Estimated by a model fitted to DFT

ML-HSE06 gives C_O-In_Zr in monoclinic zirconia (space group P2₁/c) (remark: shallow levels aren't counted) a (+3/+2) triple donor level above the valence band of 2.98 eV. surrogate HSE06 gives La_Hf-Niᵢ in monoclinic hafnium oxide (space group P2₁/c) (remark: shallow levels aren't counted) a (-2/-3) triple acceptor level above the valence band of 5.62 eV.